ML-r²SCAN gives Ta₃Al on an a-HfSiO₄ substrate (remark: a learned potential made the glass) a work per unit area to separate the interface without relaxation of 1.65 J m-2.
ML-r²SCAN predicts that Ru₃Pt on an a-Al₂O₃ substrate, with 4.5 interfacial O atoms per nm² (remark: a learned potential made the glass) has a work per unit area to separate the interface without relaxation of 1.67 J m-2.
ML-r²SCAN predicts that crystalline RuC on an a-HfO₂ substrate (remark: a learned potential made the glass) has a work per unit area to separate the interface without relaxation of 1.81 J m-2.
ML-r²SCAN predicts that Mn on an a-ZrO₂ substrate (remark: a learned potential made the glass) has a work per unit area to separate the interface without relaxation of 3.01 J m-2.
ML-r²SCAN predicts that crystalline Mo₃Ta on an a-HfO₂ substrate (remark: a learned potential made the glass) has a work per unit area to separate the interface without relaxation of 2.77 J m-2.
ML-r²SCAN gives CdRu on an a-Al₂O₃ substrate (remark: a learned potential made the glass) a work per unit area to separate the interface without relaxation of 0.58 J m-2.
ML-r²SCAN predicts that crystalline Mg on an a-Al₂O₃ substrate (remark: a learned potential made the glass) has a work per unit area to separate the interface without relaxation of 1.77 J m-2.
ML-r²SCAN predicts that Ba₃Hf on an a-Al₂O₃ substrate, with 7 interfacial O atoms per nm² (remark: a learned potential made the glass) has a work per unit area to separate the interface without relaxation of 2.34 J m-2.
ML-r²SCAN predicts that MoTc on an a-SiO₂ substrate (remark: a learned potential made the glass) has a work per unit area to separate the interface without relaxation of 1.65 J m-2.
ML-r²SCAN gives Ir₃Cd on an a-Al₂O₃ substrate (remark: a learned potential made the glass) a work per unit area to separate the interface without relaxation of 1.05 J m-2.
ML-r²SCAN predicts that largely disordered BaTi on an a-SiO₂ substrate (remark: a learned potential made the glass) has a work per unit area to separate the interface without relaxation of 3.10 J m-2.
ML-r²SCAN predicts that Pb₃Ru on an a-ZrO₂ substrate, with 7 interfacial O atoms per nm² (remark: a learned potential made the glass) has a work per unit area to separate the interface without relaxation of 2.19 J m-2.
ML-r²SCAN gives crystalline Hf₃TaC₄ on an a-HfO₂ substrate (remark: a learned potential made the glass) a work per unit area to separate the interface without relaxation of 1.99 J m-2.
ML-r²SCAN gives La₃Cd on an a-ZrO₂ substrate, with 7 interfacial O atoms per nm² (remark: a learned potential made the glass) a work per unit area to separate the interface without relaxation of 3.91 J m-2.
ML-r²SCAN predicts that largely disordered RuY on an a-HfO₂ substrate (remark: a learned potential made the glass) has a work per unit area to separate the interface without relaxation of 4.09 J m-2.
ML-r²SCAN gives Ni₃Zr on an a-HfO₂ substrate (remark: a learned potential made the glass) a work per unit area to separate the interface without relaxation of 2.84 J m-2.
ML-r²SCAN predicts that Ta3La on amorphous ZrO2 (remark: a learned potential made the glass) has a work per unit area to separate the interface without relaxation of 2.95 J m-2.
ML-r²SCAN gives largely disordered Y₃Ti on an a-Al₂O₃ substrate (remark: a learned potential made the glass) a work per unit area to separate the interface without relaxation of 4.51 J m-2.
ML-r²SCAN gives Cu3Rh on amorphous HfO2 (remark: a learned potential made the glass) a work per unit area to separate the interface without relaxation of 1.47 J m-2.
ML-r²SCAN gives Hf3Sn on amorphous Al2O3 (remark: a learned potential made the glass) a work per unit area to separate the interface without relaxation of 1.91 J m-2.
ML-r²SCAN predicts that Mn₃Ti on an a-ZrO₂ substrate (remark: a learned potential made the glass) has a work per unit area to separate the interface without relaxation of 3.71 J m-2.
ML-r²SCAN gives largely disordered AlMg on amorphous ZrO2 with 7 O/nm² between them (remark: a learned potential made the glass) a work per unit area to separate the interface without relaxation of 3.79 J m-2.
ML-r²SCAN predicts that crystalline Mo3TaC4 on amorphous ZrO2 (remark: a learned potential made the glass) has a work per unit area to separate the interface without relaxation of 1.62 J m-2.
ML-r²SCAN gives Pd₃Be on an a-ZrO₂ substrate (remark: a learned potential made the glass) a work per unit area to separate the interface without relaxation of 1.60 J m-2.
ML-r²SCAN gives Sb3Ta on amorphous ZrO2 (remark: a learned potential made the glass) a work per unit area to separate the interface without relaxation of 0.37 J m-2.
ML-r²SCAN gives Zn on an a-HfSiO₄ substrate (remark: a learned potential made the glass) a work per unit area to separate the interface without relaxation of 0.46 J m-2.
ML-r²SCAN predicts that BiSr on amorphous ZrO2 (remark: a learned potential made the glass) has a work per unit area to separate the interface without relaxation of 1.85 J m-2.
ML-r²SCAN gives CoPt on an a-ZrO₂ substrate, with 2 interfacial O atoms per nm² (remark: a learned potential made the glass) a work per unit area to separate the interface without relaxation of 2.24 J m-2.
ML-r²SCAN predicts that crystalline HfMoC2 on amorphous HfSiO4 (remark: a learned potential made the glass) has a work per unit area to separate the interface without relaxation of 1.29 J m-2.
ML-r²SCAN predicts that TiTa on an a-HfO₂ substrate (remark: a learned potential made the glass) has a work per unit area to separate the interface without relaxation of 3.84 J m-2.
ML-r²SCAN predicts that crystalline MoTiC₂ on an a-HfSiO₄ substrate, with 7 interfacial O atoms per nm² (remark: a learned potential made the glass) has a work per unit area to separate the interface without relaxation of 1.62 J m-2.
ML-r²SCAN predicts that NbZn on an a-SiO₂ substrate (remark: a learned potential made the glass) has a work per unit area to separate the interface without relaxation of 0.53 J m-2.